Predictions of a model fitted to DFT for materials that may not exist:

[ML-r2SCAN+rVV10] BaMg2P2(10-11) [P-3m1] on AgAlSe2(110) [I-42d]: minimum distance across the interface d_min = 2.33 Å